# Predictions of a model fitted to DFT for real and hypothetical materials (not calculations)

[ML-DFT (r2SCAN)] Zn3CoTaN4 [P1]: K0 = 126 GPa
[ML-DFT (r2SCAN)] Cr3Ga on BAs(001): γ_int = 1.8 J m⁻²
[ML-r²SCAN+rVV10] ZnO–Ga2O3–TiO2 glass (74.4 mol% ZnO, 11.1 mol% Ga2O3, 14.4 mol% TiO2) (remark: a learned potential made the glass): Young's modulus E = 96 GPa
[ML-hybrid DFT (HSE06)] Pb16Zr15MoO48 (100) surface [P1, no. 1], from the bulk band edges: ionization energy = 4.1 eV
[ML-DFT-PBEsol] SrCa7Mg5 [Imm2], (011) surface: work function φ = 3.0 eV
[ML-HSE06 with spin–orbit coupling] GaSb/In0.1875Al0.4375Ga0.375Sb on InP(001) (remark: this method failed a lab check): conduction band offset Ec(In0.1875Al0.4375Ga0.375Sb) − Ec(GaSb) = 0.0 eV
[ML-DFT (r2SCAN)] Ti12Fe23Si6Ge18 [P-3m1, no. 164]: formation energy = -0.3 eV atom⁻¹
[ML-DFT (r2SCAN)] Nb11WB12 [Imm2, no. 44]: plasma frequency ωp = 4.2 eV
[ML-r²SCAN+rVV10] NbBr4 [C2/m]: Tr(κL)/3 of the isotopically pure material at room temperature (BTE, r2SCAN functional) = 1.9 W/(m K)
[ML-r²SCAN+rVV10] amorphous H48B22N16C14 at 1.810 g/cm³ (remark: a learned potential made the glass): Young's modulus E = 107 GPa
[ML-hybrid DFT (HSE06)] Bi4In2S9 [P-3c1], (01-12) surface, from the bulk band edges: ionization energy = 5.4 eV
[ML-r²SCAN+D3] amorphous As25Al9S66 (remark: a learned potential made the glass): predicted energy gap excluding band tails = 2.0 eV
[ML-r²SCAN+rVV10] C8H6BrN3O2S4 [P-1, no. 2]: mh = 6 m0
[ML-DFT (r2SCAN)] Ag2Pb2O3 (211) surface [I4/mmm, no. 139], from the bulk band edges: ionization energy = 4.6 eV
[ML-hybrid DFT (HSE06)] CaSc2S4 [Pnma, no. 62], H_S (remark: further charges may be stable): ε(+1/0) − Ev = 2.2 eV
[ML-DFT (r2SCAN)] Sr2YPt4Al3 [P21/m, no. 11]: rigidity modulus = 24 GPa
[ML-r²SCAN+U] Ni3NbO6 [R3, no. 146]: rigidity modulus = 76 GPa
[ML-PBEsol+U] La11Nb4MoO27 [Pmc21, no. 26]: static dielectric constant ε0 = 25
[ML-hybrid DFT (HSE06)] Sc6Si10O29 [P-1, no. 2]: predicted band gap = 6.4 eV
[ML-r²SCAN+rVV10 with HSE06 band edges] monolayer WSi2N4 on Mg(10-10) (remark: this method failed a lab check): Schottky barrier to the conduction band = 0.4 eV
[ML-r²SCAN+U] Li2Y9Ga3WO22 [P2/m, no. 10], calculated at 300 K: κL (isotopically pure) = 4 W/(m K)
[ML-r²SCAN+rVV10] AlV4GaSe8 [P2/m, no. 10]: formation energy = -0.9 eV atom⁻¹
[ML-hybrid DFT (HSE06)] K2MgAs2O6 [C2/m, no. 12]: predicted band gap = 5.3 eV
[ML-r²SCAN+rVV10] Cs7Y7Mg8N2Cl44 [P21, no. 4]: electron band mass = 23 m0